Estimates, from a fitted model

# ML-estimated refractive index; ML-estimated thermal expansion coefficient α [10⁻⁶/K]
Zn3Ga2O6 = 1.9, 6.3
Cs₃CdCl₅ = 1.6, 33
LiAgSO4 = 1.6, 18
MnTl₂H₁₂S₂O₁₄ = 1.6, 24
CdTa₂S₄O₂ = 2.9, 8
BaTb2AgS5 (Pnma) = 2.5, 13
BaTbFeCaO₅ = 2.1, 11
Br7Re3S7 = 2.6, 22
tetragonal TeSnAs₂ (No. 122) = 4.1, 13
CoWF6 = 1.6, 20
NaCdCl3 = 1.7, 29
K2Hg2S3O12 = 1.7, 22
Cr(HS)₂ = 2.3, 15
Sr₄P₆O₁₉ = 1.6, 14
Sc6Nb2PbO15 = 2.2, 7.8
BaPtF₆ = 1.6, 21
Rb₂Br₄S₃O₂₀ = 1.7, 42
Li₆PO₅F = 1.5, 21
La₂SiBr₆Cl₄ = 1.9, 25
rhombohedral Ba₂CsAgN₂ (No. 148) = 2.6, 18
ScBr₃ = 2.0, 24
NaCr(TiO₃)₂ = 2.2, 10
cubic P₂O (No. 224) = 2.4, 14
La6Zr6TiS6O17 = 2.3, 7.5
Ba8P7O22 = 1.7, 15
Ag₃MnAsCO₇ = 1.9, 16
RbBaF₃ = 1.4, 23
K₆S₂IO₈F = 1.5, 33
SnIrC5Cl3O5 = 1.7, 23
Ba6Sm5Sb3Br2O20 = 2.0, 12
cubic K₀.₉₅Na₀.₀₅HF₂ (No. 225) = 1.3, 33
tetragonal MgGeP₂ (No. 122) = 3.0, 4.3